Estimates, from a fitted model

ML-estimated elastic constant C11 [GPa]
Rb2MgCl4: 44.9
Hf0.9Y0.1O1.909: 384
Cs₂AgBiF₆: 73
Ba₃FeSb₂O₉: 180
Cd₀.₇₅Hg₀.₂₅Te: 58
Ir₀.₈₅Rh₀.₁₅: 550
Mn2O: 179
Zr₀.₁₁₇Sn₂.₈₀₈Sr₀.₀₈₁Mg₀.₀₆₉Al₁.₉Si₃O₁₂: 170